Task: estimate the ML-r2SCAN result for the (012) facet of monoclinic Ga4V2O11 (space group P21/c).
Answer: surface energy σ 0.73 J/m^2

Q: What does ML-r2SCAN give for the ReSi/GaSb(100) interface?
A: The interfacial energy γ is 1.52 J/m^2.

Q: What does ML-r²SCAN+rVV10 with HSE06 band edges give for TiNiSn(110)/Ba2ZnN2(001)?
A: The VBM of the film relative to the substrate is 0.09 eV.

Task: estimate the ML-r²SCAN with HSE06 band edges result for As on O's site in TiSn2O4 (space group P42/mbc) (remark: further charges may be stable).
Answer: trap level E_t − E_v (0/−) 0.65 eV

Q: What does ML-r²SCAN+rVV10 give for amorphous Y47Al33Cu11Sc9 oxide (remark: a learned potential made the glass)?
A: The modulus of elasticity is 118 GPa.

Task: estimate the ML-r²SCAN with HSE06 band edges result for the RuSb/Si(100) interface, with In segregated at the interface (remark: this method failed a lab check).
Answer: Φ_Bn 0.57 eV

Task: estimate the ML-r2SCAN result for the (110) facet of orthorhombic SrZnGa4O8 (space group Imm2).
Answer: surface energy σ 1.27 J/m^2

Q: What does ML-r²SCAN+rVV10 give for the (0001) facet of trigonal Ag4Cs2Se3 (space group P-3m1)?
A: The ionization potential (IP) is 2.33 eV.

Q: What does ML-HSE06 give for the point defect H_i in monoclinic RuSbTe (space group P21/c) (remark: further charges may be stable)?
A: The trap level E_t − E_v (+/0) is 0.94 eV.

Q: What does ML-r²SCAN+rVV10 give for bilayer ScHCl (remark: this method failed a lab check)?
A: The interfacial work of separation is 0.232 J/m^2.

Task: estimate the ML-r²SCAN+rVV10 with HSE06 band edges result for the point defect S_Cd in tetragonal Mn3CdS4 (space group I-42m) (remark: further charges may be stable).
Answer: trap level E_t − E_v (+/0) 0.69 eV

Task: estimate the ML-r²SCAN with hybrid band edges result for the a-Be0.9Hf0.1O1.1–InGaP2 interface (remark: a learned potential made the glass; this method failed a lab check).
Answer: conduction band offset (CBO, the insulator minus the semiconductor) 3.05 eV

Task: estimate the ML-r²SCAN+rVV10 result for the (10-1) facet of monoclinic Sc6BS5 (space group C2/m).
Answer: electron work function 2.99 eV

Q: What does ML-r2SCAN give for non-crystalline Si0.59Mg0.41ON0.39 (remark: a learned potential made the glass)?
A: The per-atom formation energy is -2.36 eV/atom.

Task: estimate the ML-r²SCAN+rVV10 with HSE06 band edges result for Y2Ge2O7(101) with a NbB(001) overlayer (remark: this method failed a lab check).
Answer: Φ_Bn 1.10 eV

Task: estimate the ML-r2SCAN result for hexagonal Y3Cu2Si6Ag9 (space group P6/mmm).
Answer: modulus of rigidity (G) 45.3 GPa